formula & symmetry & method & k-linear spin-splitting coefficient of the valence band [eV Å] \\
\hline
Na$_4$OBrF & Cmcm & ML-r²SCAN+SOC & 0.0000 \\
HfSnS$_4$ & Cmmm & ML-r²SCAN+SOC & 0.0000 \\
Ba$_3$SrMg$_6$Sb$_8$ & P-1 & ML-r²SCAN+SOC & 0.0000 \\
Al8In4Ga3Sb15 & P-3m1 & ML-r²SCAN+SOC & 0.0000 \\
Ba(NH3)2Ca2 & P-1 & ML-r²SCAN+SOC & 0.0000 \\
HgGa2B2O7 & Cmcm & ML-r²SCAN+SOC & 0.0000 \\
Ba$_2$VScO$_6$ & R-3m & ML-r²SCAN+SOC & 0.0000 \\
C$_{18}$H$_{12}$F$_3$SbO$_3$ & P2$_1$ & ML-r²SCAN+SOC & 0.0786 \\
Na3Sr2PaTe6 & C2/m & ML-r²SCAN+SOC & 0.0000 \\
C$_{16}$H$_{11}$BrCl$_2$O$_2$ & P-1 & ML-r²SCAN+SOC & 0.0000 \\
Cd$_2$(BO$_3$)Cl & R-3c & ML-r²SCAN+SOC & 0.0000 \\
Fr3Rb2KI6 & C2/m & ML-r²SCAN+SOC & 0.0000 \\
FrBZr$_2$O$_6$ & C2/c & ML-r²SCAN+SOC & 0.0000 \\
C$_5$H$_9$N$_2$NaO$_6$ & P-1 & ML-r²SCAN+SOC & 0.0000 \\
Cs$_2$Ga$_2$Pt$_4$S$_9$ & P3$_1$ & ML-r²SCAN+SOC & 0.1617 \\
C$_{16}$H$_{12}$Cl$_2$OS & P2$_1$ & ML-r²SCAN+SOC & 0.0652 \\
Y$_2$(S$_2$O$_5$)(SO$_3$)$_2$ & C2/c & ML-r²SCAN+SOC & 0.0000 \\
AcHgIO$_6$ & P312 & ML-r²SCAN+SOC & 0.2872 \\
HgCd$_3$Cl$_8$ & R-3m & ML-r²SCAN+SOC & 0.0000 \\
Ba$_4$Te$_3$Se & Cmmm & ML-r²SCAN+SOC & 0.0000 \\
Cu$_5$ScS$_4$ & Immm & ML-r²SCAN+SOC & 0.0000 \\
Na$_2$Mg$_3$CeS$_6$ & C2/m & ML-r²SCAN+SOC & 0.0000 \\
Ac(AsH4)3 & Fm-3c & ML-r²SCAN+SOC & 0.0000 \\
NH$_4$HF$_2$ & Pmna & ML-r²SCAN+SOC & 0.0000 \\